Learned estimates of DFT results for possibly hypothetical materials (not first-principles results).

We ran ML-r²SCAN on the a-HfO2–largely disordered LaMo interface (remark: a learned potential made the glass; this method failed a lab check) and found that its gate electrode EWF is 3.33 eV. We ran ML-r²SCAN on the a-ZrO2–crystalline TiAlC2 interface, with 2 O/nm² at the interface (remark: a learned potential made the glass; this method failed a lab check) and found that its gate electrode EWF is 3.59 eV. We ran ML-r²SCAN on LaZn on amorphous ZrO2 (remark: a learned potential made the glass; this method failed a lab check) and found that its gate electrode EWF is 3.59 eV. We ran ML-r²SCAN on the a-HfO2–Tl3In interface (remark: a learned potential made the glass; this method failed a lab check) and found that its gate electrode EWF is 3.84 eV. When BeSi3 on amorphous HfSiO4 is calculated with ML-r²SCAN (remark: a learned potential made the glass; this method failed a lab check), the gate electrode EWF is 3.97 eV. When the a-HfO2–Be3Tl interface, with 2 O/nm² at the interface is calculated with ML-r²SCAN (remark: a learned potential made the glass; this method failed a lab check), the gate electrode EWF is 3.57 eV. We ran ML-r²SCAN on PdRe on amorphous Al2O3 (remark: a learned potential made the glass; this method failed a lab check) and found that its gate electrode EWF is 4.57 eV. We ran ML-r²SCAN on the a-ZrO2–Pt3Tl interface, with 4.5 O/nm² at the interface (remark: a learned potential made the glass; this method failed a lab check) and found that its gate electrode EWF is 5.61 eV.